Surrogate-model predictions

formula  symmetry  case  theory  result
bromellite (BeO)  -  Ga on Be's site next to Na on Be's site  surrogate HSE06  fixed-charge binding energy (q = 0) 0.64 eV
ZnTe  F-43m  beryllium atom occupying a zinc site next to titanium replacing a zinc atom  surrogate HSE06  binding energy (positive if they attract) (Be_Zn(0) + Ti_Zn(+1) → Be_Zn–Ti_Zn(+1)) 0.09 eV
rutile TiO2  -  first-neighbour pair formed by interstitial Cr and Ta substituting for Ti  ML-estimated HSE06  binding energy (Fermi level at mid-gap) 0.02 eV
InGaZnO4  P2/m  nearest-neighbour configuration of Lu on the Ga sublattice and Sr occupying one Ga site, an ordered alloy  surrogate HSE06  binding energy for Lu_Ga(0) + Sr_Ga(-1) → Lu_Ga–Sr_Ga(-1) 0.06 eV